Surrogate-model predictions

When ZnGa2O4(100) with a Sr3As4(110) overlayer is calculated with ML-estimated r²SCAN+rVV10, the work of separation W_sep is 1.62 J/m2.

We ran ML-estimated r²SCAN+rVV10 on VTc(111) with a Zr(0001) overlayer and found that its work of separation W_sep is 4.72 J/m2.

When LaVO4(010) with a LiZnP(110) overlayer is calculated with ML-estimated r²SCAN+rVV10, the work of separation W_sep is 1 J/m2.

When Hf3Ge2(100) with an AuSn(10-10) overlayer is calculated with ML-estimated r²SCAN+rVV10, the work of separation W_sep is 2.59 J/m2.

We ran ML-estimated r²SCAN+rVV10 on Cu(111) bonded to WSi-terminated W5Si3(110) (remark: this method has passed no lab check, and failed one on pairs that react) and found that its work of separation W_sep is 3.85 J/m2.